Formula, Space group, System, Theory, Remark, Result
Ca2PtSnO6, P21/c, "interstitial H, in the growth that favours it most", ML-r²SCAN with HSE06 band edges, further charges may be stable, formation energy (EF = Eg/2) 1.07 eV
"InAsP (P fraction 0.625)/In0.1875Al0.0625Ga0.75As0.5Sb0.5 heterojunction, (001) orientation, at the in-plane lattice constant of InP", -, -, ML-HSE06 + SOC, this method failed a lab check, CBO (second layer relative to the first layer) 0.32 eV
a-Si0.72Y0.28O1.86, -, -, ML-r²SCAN, a learned potential made the glass, estimated electronic band gap taking tail states into account 4.74 eV
ZrGa7Al5, P4/mmm, -, ML-r²SCAN, -, rigidity modulus 17.8 GPa
Zr5Ge3C, P63/mcm, -, ML-r²SCAN, -, rigidity modulus 96 GPa
La3MnAlSe7, I-43d, -, ML-r²SCAN+rVV10, -, B0 58 GPa
"InGaAs (In fraction 0.5625)/AlAsP (P fraction 0.1875) heterojunction, (001) orientation, at the in-plane lattice constant of GaAs", -, -, ML-HSE06 + SOC, this method failed a lab check, VBO (first layer relative to the second layer) 0.84 eV
(010)-oriented Cu2MgSnTe3S surface, Cm, -, ML-r²SCAN, -, adsorption energy E_ads of N at the r2SCAN level 1.66 eV
YV5Co3, P3m1, -, ML-r²SCAN, -, formation enthalpy -0.02 eV atom⁻¹
Fm-3m TaC(100) on top of F-43m GaAs(100), -, -, ML-r²SCAN+rVV10 with HSE06 band edges, this method failed a lab check, Ec − EF at the interface 0.83 eV
(201)-oriented NaCdSb surface, P4/nmm, -, ML-r²SCAN, -, ionization potential (IP) 3.66 eV
CaVCr4Si3Pt4, R-3, -, ML-r²SCAN, -, estimated band-gap energy 0.00 eV
Mn3Zr–Al2O3 interface, -, -, ML-r²SCAN, a learned potential made the glass, work per unit area to separate the interface without relaxation 2.91 J m⁻²
"PbZr0.25Ge0.75O3/CaTiO3 heterojunction, (001) orientation, at the in-plane lattice constant of Sr0.5Pb0.5SnO3", -, -, an ML model of a dielectric-dependent hybrid + SOC, this method failed a lab check, CBO (second layer relative to the first layer) -0.04 eV
Nb2O5, C2/c, "Cs on O's site, in the growth that favours it most", ML-r²SCAN with HSE06 band edges, further charges may be stable, formation energy (EF = Eg/2) 2.20 eV
(30-31)-oriented AcGa3 surface, P63/mmc, -, ML-r²SCAN, -, work function 3.48 eV
Ba2YMg2Bi4, C2/m, -, ML-r²SCAN+rVV10, -, plasma energy 2.37 eV
(001)-oriented Ba2MoO5 surface, Pnma, from the bulk band edges, ML-HSE06, -, ionization potential (IP) 4.72 eV
"crystalline VC–ZrO2 interface, interfacial oxygen 4.5 nm⁻²", -, -, ML-r²SCAN, a learned potential made the glass; this method failed a lab check, metal gate effective work function 3.86 eV
P42/mnm MgF2(100) covered by Fm-3m K2O(110), -, -, ML-r²SCAN+rVV10 with HSE06 band edges, -, VBO (film relative to the substrate) 5.64 eV
Sr2CaSb2, C2, -, ML-r²SCAN+rVV10, -, effective mass (holes) 0.54 m₀
amorphous 67In2O3–11.6Al2O3–21.4SiO2 (mol%), -, -, ML-r²SCAN, a learned potential made the glass, static dielectric constant ε0 13.7
"ZnCdSe (Zn fraction 0.875)/Zn0.6875Mg0.3125S0.875Se0.125 heterojunction, (001) orientation, at the in-plane lattice constant of InAs", -, -, ML-HSE06 + SOC, this method failed a lab check, CBO (second layer relative to the first layer) 0.33 eV
HfAl3–4H-SiC(0001) interface, -, -, ML-r²SCAN, -, interfacial energy per unit area (γ_int) 1.81 J m⁻²